A fitted model's guesses for known or invented materials (not simulated directly).

According to ML-HSE06+SOC, the In₀.₄₃₇₅Al₀.₃₁₂₅Ga₀.₂₅P/AlAs heterojunction grown on In₀.₃₃₇₅Al₀.₆₆₂₅As(110) has a predicted bandgap of In₀.₄₃₇₅Al₀.₃₁₂₅Ga₀.₂₅P of 1.8 eV.
At the ML-r2SCAN+rVV10 level, Rb₂MgAt₄ (space group I4/mmm) (T/K = 300) shows a lattice heat conductivity of 0.5 W m-1 K-1.
At the ML-r2SCAN level, KCa5Al3Hg2O12 (space group P-1) shows an electron polaron binding energy Ep of 159 meV.
At the ML-r2SCAN+SOC level, C₁₀H₅Cl₃Br₄Se (space group P-1) shows a valence-band spin splitting of 0.0 meV.
According to ML-r2SCAN, Bi₂ZnTi₂O₈ (space group P2₁3) has an electron polaron binding energy Ep of 216 meV.
According to ML-r2SCAN, BaPdAuGe2 (space group P4/nmm) has a solar absorptance at zero transmittance of 38 %.
At the ML-r2SCAN level, Ni₂AgZn₂ (space group C2/m) shows a hyperbolic window width of 0.00 eV.
According to ML-r2SCAN, ScPdAuZn (space group F-43m) has a root-mean-square Fermi velocity of 7.7 ×10⁵ m/s.
According to ML-r2SCAN, Ir3Ga4Al (space group P-4n2) has an elastic tensor component C66 of 88 GPa.
At the ML-r2SCAN level, Mg₁₁Te₄Sn₉ (space group Cmmm) shows a speed of sound (longitudinal) of 3.7 km s⁻¹.
At the ML-HSE06 level, Na₃LaBiSb₅P₁₈ (space group R-3) shows a predicted Eg^dir of 1.7 eV.
At the ML-r2SCAN level, CsZn₂(AlO₃)Br₂ (space group R32) shows a lattice vibrational free energy at 298 K of -5 meV/atom.
According to ML-r2SCAN+rVV10 with HSE06 band edges, P6₃mc AlN(10-10) with a Fm-3m TaC(100) overlayer (remark: this method failed a lab check) has a hole injection barrier of 3.0 eV.
At the ML-r2SCAN+SOC level, C₁₁H₅AuCl₂F₅N (space group P-1) shows a conduction band spin splitting parameter αc of 0.000 eV Å.
At the ML-r2SCAN and HSE06 level, Sr₂SiNiGeO₇ (space group P-42₁m) shows a k²_max (thickness-shear mode) of 1 %.
According to ML-r2SCAN, CaAgP (space group P4/nmm) has a mean atomic volume of 20 Å3/atom.